Properties predicted by machine learning for known or invented materials (not first-principles results):

Calculations on Ti8V4As3 (C2/m) with ML-r²SCAN yield an intrinsic resistivity at 300 K of 179 μΩ cm. Calculations on hexagonal TaNi2RuRh18W2 (P63mc, #186) with ML-GGA-PBEsol yield an intrinsic resistivity at 300 K of 31.6 μΩ cm. With ML-r²SCAN, we obtain for tetragonal La42Y4Sn14CN8 (P4mm, #99) an intrinsic resistivity at 300 K of 123 μΩ cm. With ML-r²SCAN, we obtain for Sc5InSb (P4/mmm) an intrinsic resistivity at 300 K of 52 μΩ cm. Calculations on orthorhombic LiSc4Ge4 (Pnma, #62) with ML-r²SCAN yield an intrinsic resistivity at 300 K of 89 μΩ cm. Calculations on hexagonal Bi6Sb3Pd2Rh3 (P-6m2, #187) with ML-PBEsol + spin-orbit coupling yield an intrinsic resistivity at 300 K of 37.9 μΩ cm. Calculations on RhAl5 (I4/mcm) with ML-GGA-PBEsol yield an intrinsic resistivity at 300 K of 47 μΩ cm. With ML-r²SCAN, we obtain for La6NiAs4Rh4 (P-1) an intrinsic resistivity at 300 K of 165 μΩ cm. With ML-GGA-PBEsol, we obtain for tetragonal RhZn (P4/nmm, #129) an intrinsic resistivity at 300 K of 9.4 μΩ cm. With ML-r²SCAN, we obtain for CeNi2H3 (Ccce) an intrinsic resistivity at 300 K of 33.5 μΩ cm. Calculations on tetragonal Fe4Ga3 (I4/mmm, #139) with ML-GGA-PBEsol yield an intrinsic resistivity at 300 K of 28.9 μΩ cm. With ML-r²SCAN, we obtain for orthorhombic Nd4As3S (Cmmm, #65) an intrinsic resistivity at 300 K of 21.1 μΩ cm. With ML-r²SCAN, we obtain for Zr13Sc4Sb6N19 (Cmmm) an intrinsic resistivity at 300 K of 33.5 μΩ cm. With ML-r²SCAN, we obtain for Ca6Pd5 (I4/mmm) an intrinsic resistivity at 300 K of 12.2 μΩ cm. Calculations on tetragonal CaCu2Zn2 (I4/mmm, #139) with ML-r²SCAN yield an intrinsic resistivity at 300 K of 9.6 μΩ cm. With ML-GGA-PBEsol, we obtain for tetragonal K3MgP (P4/nmm, #129) an intrinsic resistivity at 300 K of 15.4 μΩ cm. Calculations on hexagonal Mn2FeB6 (P63/mmc, #194) with ML-r²SCAN yield an intrinsic resistivity at 300 K of 20.9 μΩ cm. Calculations on tetragonal ScZr2C2N (I-4m2, #119) with ML-GGA-PBEsol yield an intrinsic resistivity at 300 K of 22.0 μΩ cm. With ML-PBEsol + spin-orbit coupling, we obtain for hexagonal LuV6Ga6 (P6/mmm, #191) an intrinsic resistivity at 300 K of 58 μΩ cm. With ML-r²SCAN, we obtain for cubic Zr4Rh7P6 (Im-3m, #229) an intrinsic resistivity at 300 K of 113 μΩ cm. With ML-r²SCAN, we obtain for Y2ThC2 (P-3m1) an intrinsic resistivity at 300 K of 37.8 μΩ cm. Calculations on hexagonal ScCr6P4 (P-6m2, #187) with ML-r²SCAN yield an intrinsic resistivity at 300 K of 103 μΩ cm. Calculations on trigonal Al6Zn28Ga4Fe3Re (P31m, #157) with ML-r²SCAN yield an intrinsic resistivity at 300 K of 49 μΩ cm. With ML-r²SCAN, we obtain for cubic ScAu3 (Pm-3m, #221) an intrinsic resistivity at 300 K of 14.6 μΩ cm.